A fitted model's guesses

We ran ML-DFT-r2SCAN on ScSb on ZnSe(001) and found that its interfacial energy γ is -0.36 J m⁻². When K2Ca2Si5O13 [P-1] (temperature: 300) is calculated with ML-DFT-r2SCAN, the isotopically pure average lattice thermal conductivity at 300 K (r2SCAN, BTE) is 1.63 W/m·K. We ran ML-DFT-HSE06 on SrPtO3 [Cmcm] and found that its electronic dielectric constant is 5.72. We ran ML-DFT-HSE06 on a N-for-S substitution in SnGeS3 [P2_1/c] (remark: further charges may be stable) and found that its ε(0/−) − E_v is 0.21 eV. We ran ML-r2SCAN+rVV10 with HSE06 band edges on La(001) on KTaO3(110) (cubic perovskite structure) and found that its n-type SBH is -0.44 eV. When MgZn2S3 [Cc] is calculated with ML-DFT-r2SCAN (remark: without LO-TO splitting), the maximum zone-center phonon frequency (no LO-TO splitting) is 360 cm⁻¹. We ran an ML model of the study of a defect (r2SCAN, against HSE06's band edges) on Cu at an interstitial site in cadmium sulfide [F-43m] (remark: further charges may be stable) and found that its E_f(defect) at E_F = (E_V + E_C)/2 for the most favorable chemical potentials is 0.61 eV. We ran ML-DFT-r2SCAN on the (101) face of HfCoNi [Imma] and found that its vacuum work function is 3.60 eV. We ran ML-r2SCAN+rVV10 on Sr14VSn2Se16S4 [Fm-3m] and found that its modulus of rigidity is 24.6 GPa. When trigonal HfS2(0001) on a rhombohedral KBrO3(11-20) substrate is calculated with ML-r2SCAN+rVV10 (remark: this method failed a lab check), the work of separation is 0.21 J m⁻². We ran ML-DFT-r2SCAN on a neutral O vacancy in gadolinium pyrosilicate [P2_1/c] (O-rich) and found that its ΔE_f is 5.70 eV. When NbCo3 [I4/mmm] is calculated with ML-DFT-r2SCAN (remark: without LO-TO splitting), the maximum zone-center phonon frequency (no LO-TO splitting) is 264 cm⁻¹. We ran ML-r2SCAN+rVV10 on the (11-23) surface of Hg4TeSe3 [R3m] and found that its E_surf is 0.30 J m⁻². We ran an ML model of a dielectric-dependent hybrid + spin-orbit coupling on the junction between Ba0.5Ca0.5ZrO3 and AgNbO3, pseudomorphic on Ba0.5Ca0.5ZrO3(001) (remark: this method failed a lab check) and found that its E_c(AgNbO3) - E_c(Ba0.5Ca0.5ZrO3) is -2.15 eV. When SrMg2RhZn [P4/mmm] is calculated with ML-DFT-r2SCAN, the bulk resistivity at room temperature is 17.3 μΩ·cm. When Sn2SiS4 [P21/m] (at 300 K) is calculated with ML-r2SCAN+rVV10, the lattice contribution to thermal conductivity in the isotopically pure limit is 0.97 W/m·K. We ran ML-r2SCAN+rVV10 on a neutral C vacancy in BaC2O4·2H2O [P21/c] (C-rich) and found that its ΔE_f is 2.94 eV. When the (011) face of Ba3Ge2O7 [P-1] is calculated with ML-r2SCAN+rVV10, the ionization potential (IP) is 4.73 eV. We ran ML-r2SCAN+rVV10 on K(110) on top of Cu2O(111) (cuprite structure) (remark: this method failed a lab check) and found that its work of separation is 1.16 J m⁻². When TiGa2C [C2/m] is calculated with ML-DFT-r2SCAN, the bulk resistivity at room temperature is 25.2 μΩ·cm. When S on Sb's site in RbSbH2Cl8 [P4/mmm] is calculated with ML-DFT-HSE06 (remark: further charges may be stable), the ε(+/0) − E_v is 1.26 eV. When an O antisite on the Te site in MgGa2Te2O2 [R-3m] (in the growth that favours it most) is calculated with ML-r2SCAN+rVV10 with HSE06 band edges (remark: further charges may be stable), the defect formation energy E^f for a mid-gap Fermi level is 1.75 eV. When Zn migration by the interstitial mechanism in Ba2ZnUO6 [Fm-3m] (charge: 2, path: the easiest) is calculated with ML-r2SCAN on a learned potential's paths, the E_m is 0.44 eV. When Bi3ScS6 [P21/m] is calculated with ML-DFT-r2SCAN, the predicted band gap is 1.34 eV.